Approximate values from a learned model for real and hypothetical materials (not calculations)

[ML-r²SCAN] Ti3Zn4In6Ga3 [No. 10]: estimated band gap = 0.0 eV